At the ML-r2SCAN+rVV10 level, Fm-3m HfO2(111) on P42/mnm SnO2(110) (remark: this method failed a lab check) shows a work of separation of 1.67 J/m².